# Predictions of a model fitted to DFT for possibly hypothetical materials (not calculations)

When SrTh3Ga4 (P4/mmm) is calculated with ML-r²SCAN, the real relative permittivity (n² − k²) at 633 nm is -6.6.

We ran ML-r²SCAN on LaScMgIn (F-43m) and found that its real relative permittivity (n² − k²) at 633 nm is -1.6.

When ScNb2Al4Cu26Pd6 (Imma) is calculated with ML-r²SCAN, the real relative permittivity (n² − k²) at 633 nm is -8.7.

We ran ML-r²SCAN on Sr3Pt2Ge4 (C2/m) and found that its real relative permittivity (n² − k²) at 633 nm is 1.6.

We ran ML-r²SCAN on MgV (Pm-3m) and found that its real relative permittivity (n² − k²) at 633 nm is 6.5.

We ran ML-r²SCAN on Cu2SnSiSb4 (I-4) and found that its real relative permittivity (n² − k²) at 633 nm is 5.2.

When Sc6Ag5Au (Cmmm) is calculated with ML-r²SCAN, the real relative permittivity (n² − k²) at 633 nm is -2.7.

When ScSrRh6 (P-6m2) is calculated with ML-r²SCAN, the real relative permittivity (n² − k²) at 633 nm is -11.4.

When Cr3Si6Ni2Ir3Ru (Pm-3m) is calculated with ML-r²SCAN, the real relative permittivity (n² − k²) at 633 nm is 6.6.

When Ca3HfSc2Zn6Cu6 (Pm) is calculated with ML-r²SCAN, the real relative permittivity (n² − k²) at 633 nm is -9.3.

When CaInMg6 (P-6m2) is calculated with ML-r²SCAN, the real relative permittivity (n² − k²) at 633 nm is -24.7.

When CuNiCo4Se8 (F-43m) is calculated with ML-r²SCAN, the real relative permittivity (n² − k²) at 633 nm is 4.9.